Machine-learning estimates, not calculations

LiAlSi(100)/MgSiAs2(101) was studied in estimated r2SCAN+rVV10, where its interfacial work of separation equals 1.63 J m⁻².